Estimated by a model fitted to DFT

Compound  Theory  Remark  Work of separation W$_{sep}$ [J/m2]
cubic InP(110) on top of orthorhombic SnS(100)  ML-estimated r2SCAN+rVV10  -  0.31
cubic GaP(110) on top of orthorhombic Bi$_{2}$MoO$_{6}$(120)  ML-estimated r2SCAN+rVV10  -  0.98
A15 Nb$_{3}$Au(110) on top of cubic BN(110)  ML-estimated r2SCAN+rVV10  this method failed a lab check: work of separation  3.27
Fd-3m LaMg2(100) on P63/mmc PdTe(10-11)  ML-estimated r2SCAN+rVV10  -  2.62
orthorhombic Cu$_{3}$Ge(100) on top of monoclinic BiO$_{2}$(100)  ML-estimated r2SCAN+rVV10  this method failed a lab check: work of separation  0.72
orthorhombic YCuS$_{2}$(001) on top of trigonal AgScSe$_{2}$(0001)  ML-estimated r2SCAN+rVV10  -  0.79
tetragonal BPO$_{4}$(100) on top of monoclinic Sc$_{2}$Si$_{2}$O$_{7}$(010)  ML-estimated r2SCAN+rVV10  -  0.68
hexagonal Ti(10-10) on top of cubic SrTe(100)  ML-estimated r2SCAN+rVV10  this method failed a lab check: work of separation  1.41
film of Sn(100) on C-ended Ti$_{3}$AlC(001) (antiperovskite structure)  ML-estimated r2SCAN+rVV10  this method has passed no lab check, and failed one on pairs that react  2.14
P6/mmm BaAg5(11-21) on P63/mmc Lu(10-10)  ML-estimated r2SCAN+rVV10  -  2.18
orthorhombic PtSi(011) on top of stannite-type Ag$_{2}$ZnSnS$_{4}$(103)  ML-estimated r2SCAN+rVV10  this method failed a lab check: work of separation  1.4
orthorhombic BaPd(010) on top of trigonal Te(10-10)  ML-estimated r2SCAN+rVV10  this method failed a lab check: work of separation  1.78
C11b TaNi$_{2}$(001) on top of tetragonal BaHI(001)  ML-estimated r2SCAN+rVV10  this method failed a lab check: work of separation  0.65
orthorhombic NiGe(001) on top of orthorhombic BaZnF$_{4}$(010)  ML-estimated r2SCAN+rVV10  this method failed a lab check: work of separation  0.38
cubic KZnF$_{3}$(110) on top of hexagonal InGaO$_{3}$(11-20)  ML-estimated r2SCAN+rVV10  -  1.18
P63/mmc Co(0001) on C2/m TaAs2(20-1)  ML-estimated r2SCAN+rVV10  -  2.98
λ-NdBO$_{3}$(100) on top of trigonal AlPO$_{4}$(0001)  ML-estimated r2SCAN+rVV10  -  2.15
bcc Cr(100) on top of orthorhombic Ba$_{3}$P$_{4}$(100)  ML-estimated r2SCAN+rVV10  this method failed a lab check: work of separation  2.22
P63/mmc Ru2B3(10-10) on P4/mbm Mo3B2(110)  ML-estimated r2SCAN+rVV10  -  5.56
film of Hf(0001) on La$_{2}$SiO$_{5}$(−101) (X1 oxyorthosilicate structure)  ML-estimated r2SCAN+rVV10  this method failed a lab check: a work of adhesion's change between two substrates  1.58
body-centered cubic Mo(111) on top of rhombohedral SnSb$_{2}$Te$_{4}$(0001)  ML-estimated r2SCAN+rVV10  this method failed a lab check: work of separation  2.14
L21 Co$_{2}$FeSi(111) on top of trigonal TiS$_{2}$(0001)  ML-estimated r2SCAN+rVV10  this method failed a lab check: work of separation  2.84
TaN(11-20) [P-6m2] on top of B2 SmRh(111)  ML-estimated r2SCAN+rVV10  -  3.66
tetragonal AlInP$_{2}$(100) [zincblende (110)] on top of tetragonal LaCuOS(102)  ML-estimated r2SCAN+rVV10  -  1.1